Rough figures, taken from calculations and perturbed at random

Crystal  System  Method  Result
monoclinic HfO2  complex of a Ba atom occupying a Hf site and a Cu atom at an interstitial site  approximate HSE06  transition level above valence band (-1/-3) 4.99 eV
3C-SiC  interstitially diffusing Pd carrying total charge 0  approximate r2SCAN  activation energy for migration (in all three dimensions) 1.51 eV